Machine-learning estimates, not calculations

- ferroelectric orthorhombic hafnium oxide, F_O–Li_Hf center: surrogate HSE06 (remark: shallow levels aren't counted) ε(2-/4-) − Ev 5.96 eV
- alpha-alumina, Si_O–H_i center: ML-HSE06 (remark: shallow levels aren't counted) ε(7+/5+) − Ev 0.96 eV
- ZB indium phosphide, Sn_In–C_i center: estimated HSE06 (remark: shallow levels aren't counted) ε(+/0) − Ev 0.87 eV
- tetragonal strontium titanate, Ba_Sr–C_Ti center: surrogate HSE06 (remark: shallow levels aren't counted) ε(+/0) − Ev 0.54 eV
- zinc-blende SiGe (space group #216), N_Ge–N_i center, atomically ordered alloy: estimated HSE06 binding energy of the complex (positive means attraction) for neutral pair from neutral constituents 1.88 eV
- alpha-quartz germanium dioxide, N_O–Cu_i center: ML-estimated HSE06 (remark: shallow levels aren't counted) ε(0/2-) − Ev 5.4 eV
- β-gallium oxide, La_Ga–Fe_i center: ML-HSE06 binding energy of the complex (positive means attraction) for La_Ga (q = 0) + Fe_i (q = +2) -> (La_Ga-Fe_i) (q = +2) 0.14 eV
- zincite (zinc oxide), Cu_i–Li_i center: ML-predicted HSE06 binding energy of the complex (positive means attraction) for neutral pair from neutral constituents -0.27 eV